Estimates, from a fitted model

For each compound: ML-estimated point of fusion [K]; ML-estimated Debye characteristic temperature [K]; ML-estimated bulk modulus [GPa]; ML-estimated room-temperature thermal conductivity [W/(cm K)]
K3CeBr6 (Fm-3m): 930 150 15.0 0.0076
Cs2Se: 920 114 13.8 0.0078
CeNa8O6: 1300 460 58 0.036
Sb2Rh3SSe: 1300 258 108 0.038
PdEuSi3: 1400 341 92 0.18
Te18H10Cl3NO6S4: 560 178 18.8 0.0078
CeCs3Br6 (Fm-3m): 1000 118 13.5 0.0054
SnTiO2: 1500 372 109 0.25
Mg57Ru13: 1000 354 61 0.19
ZnBa: 880 170 20.6 0.20
HO2: 250 285 9.7 0.030
BSbS4: 810 215 18.4 0.027
WMoCdO6 (P-421m): 1500 379 150 0.033
SrBa3Ge2O8: 2000 341 81 0.020
Sb2SiZn: 940 280 59 0.13
Pr3Mg6I19: 880 142 18.4 0.0072
EuI3: 840 116 17.0 0.010
Ga76Ni24 (Fm-3m): 790 336 100 0.28
Pd2Li2Se5: 900 199 39.0 0.025
RuBaTeO6: 1500 323 84 0.036
CaBa2Sb2: 1500 175 28.5 0.011
GdPrO3: 2400 388 139 0.021
Rh3Ga2S2: 1300 342 125 0.12